Machine-learning estimates, not calculations

wurtzite AlN [P63mc], Re on Al's site next to Zn on Al's site by ML-estimated HSE06 hybrid DFT → binding energy E$_{b}$ (positive means attraction) for Re$_{\mathrm{Al}}$ (q = +1) + Zn$_{\mathrm{Al}}$ (q = -1) ⇌ (Re$_{\mathrm{Al}}$-Zn$_{\mathrm{Al}}$) (q = 0) 0.67 eV
3C-silicon carbide [F$\bar{4}$3m], vacancy–phosphorus defect pair (V$_{\mathrm{C}}$–P$_{\mathrm{Si}}$) by surrogate HSE06 hybrid DFT → binding energy E$_{b}$ (positive means attraction) for E$_{F}$ at the VBM -0.74 eV
zinc oxide, diffusion of the Ge$_{\mathrm{Zn}}$-V$_{\mathrm{Zn}}$ complex, net charge 0 by ML-predicted HSE06 hybrid DFT → migration barrier 1.78 eV
monoclinic zirconia [P2$_{1}$/c], silicon–phosphorus defect pair (Si$_{\mathrm{Zr}}$–P$_{\mathrm{O}}$) by ML-HSE06 hybrid DFT → binding energy E$_{b}$ (positive means attraction) for P$_{\mathrm{O}}$ (q = +7) + Si$_{\mathrm{Zr}}$ (q = 0) ⇌ (P$_{\mathrm{O}}$-Si$_{\mathrm{Zr}}$) (q = +7) 2.48 eV
gallium phosphide, migration of the antimony interstitial, triply positive by ML-predicted HSE06 hybrid DFT → migration barrier 1.64 eV
ordered Hf$_{0.5}$Zr$_{0.5}$O$_{2}$ [Pc], vacancy–iron defect pair (V$_{\mathrm{Hf}}$–Fe$_{\mathrm{Zr}}$), alloy in an ordered configuration by surrogate HSE06 hybrid DFT (remark: shallow levels aren't counted) → (-/2-) double acceptor level above the valence band 1.69 eV
gallium arsenide, nitrogen–strontium defect pair (N$_{\mathrm{i}}$–Sr$_{\mathrm{Ga}}$) by ML-estimated HSE06 hybrid DFT (remark: shallow levels aren't counted) → (0/-) acceptor level above the valence band 0.75 eV
Y2O3 [Ia-3], Te migration by the vacancy mechanism, bixbyite, on O's site, paired with a vacancy of O, charge +2 by ML-predicted r2SCAN meta-GGA → migration barrier 2.42 eV
θ-alumina [C2/m], migration of the molybdenum interstitial, singly positive by estimated HSE06 hybrid DFT → migration barrier 0.65 eV
hafnium silicate [I4$_{1}$/amd], strontium–boron defect pair (Sr$_{\mathrm{Si}}$–B$_{\mathrm{Si}}$) by surrogate HSE06 hybrid DFT (remark: shallow levels aren't counted) → (3+/2+) triple donor level below the conduction band 7.06 eV
h-boron nitride [P6$_{3}$/mmc], fluorine–carbon defect pair (F$_{\mathrm{N}}$–C$_{\mathrm{B}}$) by ML-predicted HSE06 hybrid DFT → binding energy E$_{b}$ (positive means attraction) for C$_{\mathrm{B}}$ (q = 0) + F$_{\mathrm{N}}$ (q = 0) ⇌ (C$_{\mathrm{B}}$-F$_{\mathrm{N}}$) (q = 0) 1.63 eV
anatase TiO2 [I41/amd], N on O's site next to Sr on Ti's site by ML-predicted HSE06 hybrid DFT → binding energy E$_{b}$ (positive means attraction) for N$_{\mathrm{O}}$ (q = +7) + Sr$_{\mathrm{Ti}}$ (q = -2) ⇌ (N$_{\mathrm{O}}$-Sr$_{\mathrm{Ti}}$) (q = +5) 1.94 eV
m-hafnium oxide, silicon–magnesium defect pair (Si$_{\mathrm{O}}$–Mg$_{\mathrm{Hf}}$) by ML-estimated HSE06 hybrid DFT → binding energy E$_{b}$ (positive means attraction) for Mg$_{\mathrm{Hf}}$ (q = -2) + Si$_{\mathrm{O}}$ (q = +2) ⇌ (Mg$_{\mathrm{Hf}}$-Si$_{\mathrm{O}}$) (q = 0) 2.44 eV
monoclinic gallium oxide, lithium–indium defect pair (Li$_{\mathrm{i}}$–In$_{\mathrm{Ga}}$) by estimated HSE06 hybrid DFT → binding energy E$_{b}$ (positive means attraction) for neutral pair from neutral constituents 0.03 eV
zinc-blende InP [F-43m], Na on In's site next to Te on P's site by estimated HSE06 hybrid DFT → binding energy E$_{b}$ (positive means attraction) for E$_{F}$ at the VBM 0.58 eV
zinc-blende Si$_{0.5}$Ge$_{0.5}$ [F$\bar{4}$3m], nitrogen–boron defect pair (N$_{\mathrm{Ge}}$–B$_{\mathrm{Ge}}$), alloy in an ordered configuration by surrogate HSE06 hybrid DFT → binding energy E$_{b}$ (positive means attraction) for B$_{\mathrm{Ge}}$ (q = -1) + N$_{\mathrm{Ge}}$ (q = 0) ⇌ (B$_{\mathrm{Ge}}$-N$_{\mathrm{Ge}}$) (q = -1) -0.02 eV